Predictions of a model fitted to DFT for materials that may not exist (not simulated directly):

At the ML-r2SCAN+rVV10 with HSE06 band edges level, Ba on the As site in BaCuAsS$_3$ (Pbam, orthorhombic) (remark: further charges may be stable) shows a transition level above valence band (0/-1) of 0.58 eV. According to ML-DFT (r2SCAN), Zn$_4$Cu$_2$PdSi (R$\bar{3}$m, rhombohedral) has an energy of formation of -0.11 eV/atom. At the ML-DFT (r2SCAN) level, nickel-tantalum-silicon amorphous alloy (77 at.% Ni, 5 at.% Ta and 18 at.% Si) (remark: a learned potential made the glass) shows a density of 8.91 g/cm³. At the ML-r2SCAN+rVV10 level, the (211) facet of InTe$_2$Sb (P1, triclinic) shows a surface energy of 0.35 J/m2. According to ML-DFT (r2SCAN), a pair of Nb_Si and Si_Nb antisite defects in niobium disilicide (NbSi$_2$) (P6$_2$22, hexagonal) (charge: 0) has an energy to exchange two nearby atoms of 4.88 eV. At the ML-DFT (r2SCAN) level, the Ti(Au) alloy at 600 K shows a free energy of segregation to grain boundaries of -0.34 eV. At the ML-DFT (r2SCAN) level, the interface between Ti$_2$AlC and Si(100) shows an interface energy of -0.02 J/m². At the ML-DFT (r2SCAN) level, a dilute Sn solute in Al (Pm-3n) shows a heat of solution from its element of 0.98 eV. According to ML-hybrid DFT (HSE06), a Br atom occupying an O lattice site in LiLaO$_2$ (P2$_1$/c, monoclinic) (remark: further charges may be stable) has a transition level above valence band (0/-1) of 4.91 eV. At the ML-DFT (r2SCAN) level, NiRu$_2$Rh$_3$ (P$\bar{6}$m2, hexagonal) shows a shear modulus of 141 GPa. According to ML-r2SCAN, quasi-harmonic to first order, V$_3$AuC$_2$ (P6$_3$/mmc, hexagonal) has a mean linear thermal expansion at 300 K by r2SCAN of 7.8 10⁻⁶/K. At the ML-r2SCAN+rVV10 level, titanium-antimony amorphous alloy (92 at.% Ti and 8 at.% Sb) (remark: a learned potential made the glass) shows a formation energy of -0.04 eV/atom. At the ML-DFT (r2SCAN) level, crystalline NiPt on amorphous ZrO2 (remark: a learned potential made the glass) shows a unrelaxed work of separation of 1.45 J/m². At the ML-DFT (r2SCAN) level, the (010) facet of CsPb(BF$_4$)$_3$ (Cm, monoclinic) shows an ionization energy of 9.33 eV. At the ML-DFT (r2SCAN) level, the (0001) surface of Ti4FeAl2O (P-3m1) shows a surface energy of 1.86 J/m2. At the ML-hybrid DFT (HSE06) level, FeTiSO6 (P42nm) shows an electronic permittivity of 4.77. According to ML-DFT (r2SCAN), Mo$_2$NiZnN (P4/mmm, tetragonal) has an estimated band gap of 0.00 eV. At the ML-r2SCAN+U level, TaRhZrO$_6$ (P6$_3$/m, hexagonal) shows a shear modulus of 83 GPa. At the ML-r2SCAN+rVV10 with HSE06 band edges level, NbO$_2$(100) grown on AlGaN$_2$(100) [wurtzite (11-20)], fit 2 shows a valence offset (film less substrate) of 1.67 eV. At the ML-HSE06+SOC level, the Ge/GaAs$_{1-x}$Sb$_x$ (x = 0.5) heterojunction, coherently strained to (001)-oriented InP (remark: this method failed a lab check) shows an electron barrier from the first layer into the second of 0.29 eV. At the ML-hybrid DFT (HSE06) level, a N atom occupying an O lattice site in tricadmium silicate (Cd$_3$SiO$_5$) (P4/nmm, tetragonal) (remark: further charges may be stable) shows a transition level above valence band (0/-1) of 1.42 eV. According to ML-r2SCAN, quasi-harmonic to first order, Y2TaC2 (P-3m1) has a mean linear thermal expansion at 300 K by r2SCAN of 6.6 10⁻⁶/K. At the ML-r2SCAN+D3 level, amorphous germanium-arsenic-antimony-tellurium-selenium (24 at.% Ge, 25 at.% As, 11 at.% Sb, 34 at.% Te and 6 at.% Se) (remark: a learned potential made the glass) shows an estimated gap without tail states of 1.06 eV. According to ML-DFT (r2SCAN), SrInTc4 (F-43m) has a shear modulus of 26.7 GPa.